84TeO2–16HfO2 glass (mol%) by ML-r²SCAN+rVV10 (remark: a learned potential made the glass) → per-atom formation energy -1.50 eV per atom
Fe84Ni12Ge4 glass by ML-r2SCAN (remark: a learned potential made the glass) → per-atom formation energy 0.08 eV per atom
Ge30Sb36Se27S7 glass by ML-r²SCAN+rVV10 (remark: a learned potential made the glass) → per-atom formation energy -0.03 eV per atom
As64S28Ga8 glass by ML-r²SCAN+rVV10 (remark: a learned potential made the glass) → per-atom formation energy -0.06 eV per atom
Sb69As3S28 glass by ML-r²SCAN+rVV10 (remark: a learned potential made the glass) → per-atom formation energy -0.01 eV per atom
In70H10C11Cu9 glass (density 2.058 g/cm³) by ML-r²SCAN+rVV10 (remark: a learned potential made the glass) → per-atom formation energy 0.12 eV per atom
amorphous Ni75Si21B4 by ML-r2SCAN (remark: a learned potential made the glass) → per-atom formation energy -0.27 eV per atom
90.7SiO2–9.3Ga2O3 glass (mol%) by ML-r²SCAN+rVV10 (remark: a learned potential made the glass) → per-atom formation energy -2.79 eV per atom
54TiO2–34SiO2–12ZnO glass (mol%) by ML-r²SCAN+rVV10 (remark: a learned potential made the glass) → per-atom formation energy -3.01 eV per atom
C93H7 glass (density 3.254 g/cm³) by ML-r²SCAN+rVV10 (remark: a learned potential made the glass) → per-atom formation energy 0.57 eV per atom
72.4In2O3–15.5ZnO–12.1SnO2 glass (mol%) by ML-r²SCAN+rVV10 (remark: a learned potential made the glass) → per-atom formation energy -1.75 eV per atom
86.4HfO2–8Sc2O3–5.7Lu2O3 glass (mol%) by ML-r²SCAN+rVV10 (remark: a learned potential made the glass) → per-atom formation energy -3.76 eV per atom
Si0.96Te0.04O1.106N0.596 glass by ML-r²SCAN+rVV10 (remark: a learned potential made the glass) → per-atom formation energy -2.14 eV per atom
50.8SiO2–41.1HfO2–4.3Al2O3–3.8Nb2O5 glass (mol%) by ML-r²SCAN+rVV10 (remark: a learned potential made the glass) → per-atom formation energy -3.22 eV per atom
44HfO2–32SrO–14GeO2–10BaO glass (mol%) by ML-r²SCAN+rVV10 (remark: a learned potential made the glass) → per-atom formation energy -3.29 eV per atom
59La2O3–41Y2O3 glass (mol%) by ML-r²SCAN+rVV10 (remark: a learned potential made the glass) → per-atom formation energy -3.71 eV per atom
amorphous B73N20Ge7 at 2.803 g/cm³ by ML-r²SCAN+rVV10 (remark: a learned potential made the glass) → per-atom formation energy -0.12 eV per atom
29.9Al2O3–45.5CaO–24.7SiO2 glass (mol%) by ML-r²SCAN+rVV10 (remark: a learned potential made the glass) → per-atom formation energy -3.25 eV per atom
57.5P2O5–22PbO–20.5TiO2 glass (mol%) by ML-r²SCAN+rVV10 (remark: a learned potential made the glass) → per-atom formation energy -2.35 eV per atom
amorphous Si35Te13S52 by ML-r²SCAN+rVV10 (remark: a learned potential made the glass) → per-atom formation energy -0.48 eV per atom
Si42As21S27Te10 glass by ML-r²SCAN+rVV10 (remark: a learned potential made the glass) → per-atom formation energy -0.17 eV per atom
Li0.51Si0.49O1.059N0.118 glass by ML-r²SCAN+rVV10 (remark: a learned potential made the glass) → per-atom formation energy -2.60 eV per atom
amorphous Sb58As11Hf31 by ML-r²SCAN+rVV10 (remark: a learned potential made the glass) → per-atom formation energy -0.32 eV per atom
B36Ti49Zr15 glass by ML-r2SCAN (remark: a learned potential made the glass) → per-atom formation energy -0.30 eV per atom
36.9HfO2–35.7ZrO2–14Ta2O5–13.4Al2O3 glass (mol%) by ML-r²SCAN+rVV10 (remark: a learned potential made the glass) → per-atom formation energy -3.44 eV per atom
amorphous Ge44As20Te25Se11 by ML-r²SCAN+rVV10 (remark: a learned potential made the glass) → per-atom formation energy 0.05 eV per atom
B0.56La0.37Si0.07O0.987N0.365 glass by ML-r²SCAN+rVV10 (remark: a learned potential made the glass) → per-atom formation energy -2.59 eV per atom
amorphous Ta61Al15Ge15Hf9 oxide by ML-r²SCAN+rVV10 (remark: a learned potential made the glass) → per-atom formation energy -2.92 eV per atom
amorphous Nb58Si26Ge16 oxide by ML-r²SCAN+rVV10 (remark: a learned potential made the glass) → per-atom formation energy -2.69 eV per atom
74.2TiO2–17Nb2O5–8.8Al2O3 glass (mol%) by ML-r²SCAN+rVV10 (remark: a learned potential made the glass) → per-atom formation energy -3.15 eV per atom
C78Ti18N4 glass (density 2.391 g/cm³) by ML-r²SCAN+rVV10 (remark: a learned potential made the glass) → per-atom formation energy 0.17 eV per atom
69.3SiO2–17BaO–7.4B2O3–6.2Y2O3 glass (mol%) by ML-r²SCAN+rVV10 (remark: a learned potential made the glass) → per-atom formation energy -3.09 eV per atom